1. Zr3Ga3Ge2SbO14 [P321], Zr vacancy migration, ion charge: 2, path: the easiest: ML-r2SCAN on a learned potential's paths activation energy for migration 2.50 eV